Machine-learning estimates, not calculations

With surrogate r2SCAN+rVV10, we obtain for a film of TmAu (100) [Pm-3m] on ZrPtGe (100) [Pnma] a W_sep of 3.6 J m-2.

Calculations on Zr-ended Zr2SnC (0001) with an Al3Sc (111) overlayer with surrogate r2SCAN+rVV10 (remark: this method has passed no lab check, and failed one on pairs that react) yield a W_sep of 3.26 J m-2.

Calculations on a film of IrO2 (100) [P4_2/mnm] on Ni (110) [Fm-3m] with surrogate r2SCAN+rVV10 yield a W_sep of 3.09 J m-2.

With surrogate r2SCAN+rVV10, we obtain for a film of MgBr2 (0001) [P-3m1] on LaVO4 (010) [P2_1/c] a W_sep of 0.19 J m-2.

Calculations on a film of CaMg2As2 (10-11) [P-3m1] on BeO (10-10) [P6_3mc] with surrogate r2SCAN+rVV10 yield a W_sep of 0.67 J m-2.

Calculations on a film of NiGe (001) [Pnma] on PdCu3 (100) [Pm-3m] with surrogate r2SCAN+rVV10 yield a W_sep of 3.02 J m-2.

Calculations on a film of MoB (001) [I4_1/amd] on Tl (0001) [P6_3/mmc] with surrogate r2SCAN+rVV10 yield a W_sep of 1.69 J m-2.

With surrogate r2SCAN+rVV10, we obtain for Pa-3 PdSb2(110) on P-6m2 ZrTe(10-11) a W_sep of 2.18 J m-2.